Machine-learning estimates, not calculations

Formula, Functional, Remark, Interfacial work of separation [J m-2]
P41212 SiO2(001) on Fm-3m RbI(110), ML-r²SCAN+rVV10, -, 0.96
Pd (001)/ZrN (001) stack, ML-r²SCAN+rVV10, "this method has passed no lab check, and failed one on pairs that react", 3.55
ZrIr₃ (100)/TiSi₂ (001) (Cmcm), ML-r²SCAN+rVV10, -, 5.11
ScPd₃ (111)/TaGe₂ (0001), ML-r²SCAN+rVV10, -, 3.49
Fe₃Al₂Si₄ (001)/ZnSb (010), ML-r²SCAN+rVV10, this method failed a lab check: work of separation, 1.85
Fm-3m Li2Te(111) on I-42m Cu2HgGeS4(001), ML-r²SCAN+rVV10, -, 0.47
TiC (100)/CaMg₂N₂ (0001), ML-r²SCAN+rVV10, this method failed a lab check: work of separation, 1.4
MgB₂ (101̄0)/CuGaS₂ (110), ML-r²SCAN+rVV10, this method failed a lab check: work of separation, 1.91
YRh₂ (111)/Y₂C (0001), ML-r²SCAN+rVV10, -, 2.42
Ti₆Ge₅ (010)/hexagonal GaN (101̄0), ML-r²SCAN+rVV10, this method failed a lab check: work of separation, 2.01
InF₃ (101̄4)/Ba₄Sb₂O (001), ML-r²SCAN+rVV10, -, 1.78
YB₄ (001)/K₃OI (100), ML-r²SCAN+rVV10, this method failed a lab check: work of separation, 3.51
Ni₃Sn₄ (001)/Mg (101̄1), ML-r²SCAN+rVV10, -, 1.75
Ir (111)/hexagonal CuAlO₂ (112̄0), ML-r²SCAN+rVV10, this method failed a lab check: work of separation, 1.79
LaRh₂ (110)/HoHg (110), ML-r²SCAN+rVV10, -, 3.07
TbMg (100)/SrHCl (001), ML-r²SCAN+rVV10, this method failed a lab check: work of separation, 0.51
TiSi₂ (010) (Cmcm)/CsCuO (110), ML-r²SCAN+rVV10, this method failed a lab check: work of separation, 0.52
TaP (001)/MgAl₂Se₄ (0001), ML-r²SCAN+rVV10, this method failed a lab check: work of separation, 1.63
AlP (110)/MgV₂O₆ (001), ML-r²SCAN+rVV10, -, 0.93
Pd (001)/tetragonal zirconia-type HfO₂ (001) stack, ML-r²SCAN+rVV10, this method failed a lab check: a work of adhesion's change between two substrates, 1.3
R-3m B13C2(0001) on P4/nmm ThOTe(001), ML-r²SCAN+rVV10, this method failed a lab check: work of separation, 0.79
HfB₂ (0001)/MgCl₂ (0001), ML-r²SCAN+rVV10, this method failed a lab check: work of separation, 0.38
VTc (100)/Tl (0001), ML-r²SCAN+rVV10, -, 2.43
V₃B₄ (001)/monoclinic Ga₂O₃ (100), ML-r²SCAN+rVV10, this method failed a lab check: work of separation, 2.68